A fitted model's guesses for known or invented materials (not first-principles results):

With ML-HSE06, we obtain for K3Co3SbO7 [R3] a predicted band gap of 2.79 eV.